{"formula": "Fm-3m CeO2(111) on P-3m1 CaCd2P2(0001)", "xc": "ML-r²SCAN+rVV10 with HSE06 band edges", "valence offset (film less substrate) [eV]": -2.76}
{"formula": "P4/nmm LaOBr(001)/Pnma YF₃(010) heterostructure", "xc": "ML-r²SCAN+rVV10 with HSE06 band edges", "valence offset (film less substrate) [eV]": 3.02}
{"formula": "Fm3̄m CaS(100)/P4₂/nmc ZrO₂(101) heterostructure, lattice match 2", "xc": "ML-r²SCAN+rVV10 with HSE06 band edges", "valence offset (film less substrate) [eV]": 2.26}
{"formula": "I4̄2d ZnSiAs₂(101)/Fm3̄m ScN(100) heterostructure", "xc": "ML-r²SCAN+rVV10 with HSE06 band edges", "valence offset (film less substrate) [eV]": 0.20}
{"formula": "I4̄ ZnIn₂Te₄(100)/P4/nmm NdOCl(001) heterostructure", "xc": "ML-r²SCAN+rVV10 with HSE06 band edges", "remark": "4f levels left out", "valence offset (film less substrate) [eV]": 1.96}
{"formula": "P4̄m2 AlInP₂(100) [zincblende (110)]/P4₂/mnm MgSb₂O₆(100) heterostructure", "xc": "ML-r²SCAN+rVV10 with HSE06 band edges", "valence offset (film less substrate) [eV]": 2.73}
{"formula": "C2/m Ca₃V₂O₈(112̄)/Pnma LaScO₃(100) heterostructure", "xc": "ML-r²SCAN+rVV10 with HSE06 band edges", "valence offset (film less substrate) [eV]": -0.60}
{"formula": "Fddd BaAu₂P₄(001)/R3̄m KNdTe₂(0001) heterostructure", "xc": "ML-r²SCAN+rVV10 with HSE06 band edges", "remark": "4f levels left out", "valence offset (film less substrate) [eV]": -0.19}
{"formula": "I4/mmm SrO₂(001)/P4₂/m PdS(001) heterostructure", "xc": "ML-r²SCAN+rVV10 with HSE06 band edges", "valence offset (film less substrate) [eV]": -0.82}
{"formula": "P6₃/mmc CuAlO₂(101̄0)/Fm3̄m SrSe(100) heterostructure", "xc": "ML-r²SCAN+rVV10 with HSE06 band edges", "valence offset (film less substrate) [eV]": -1.00}
{"formula": "Fm-3m Mg2Si(111) on I41/a HfGeO4(001)", "xc": "ML-r²SCAN+rVV10 with HSE06 band edges", "valence offset (film less substrate) [eV]": 5.22}
{"formula": "Fm3̄m LiCl(100)/F4̄3m SiC(100) heterostructure", "xc": "ML-r²SCAN+rVV10 with HSE06 band edges", "valence offset (film less substrate) [eV]": -3.09}
{"formula": "Fd-3m MgIn2S4(100) on Fm-3m HoN(100), fit 2", "xc": "ML-r²SCAN+rVV10 with HSE06 band edges", "remark": "4f levels left out", "valence offset (film less substrate) [eV]": -1.85}
{"formula": "Pnma Rb2ZnCl4(001) on I41/a SrAu2O4(100)", "xc": "ML-r²SCAN+rVV10 with HSE06 band edges", "valence offset (film less substrate) [eV]": -1.49}
{"formula": "R3̄m CdCN₂(112̄0)/P6₃/mmc GaS(0001) heterostructure", "xc": "ML-r²SCAN+rVV10 with HSE06 band edges", "valence offset (film less substrate) [eV]": 0.99}
{"formula": "I4̄2d ZnSnAs₂(100)/P2₁/m ZrSe₃(001) heterostructure", "xc": "ML-r²SCAN+rVV10 with HSE06 band edges", "valence offset (film less substrate) [eV]": 0.61}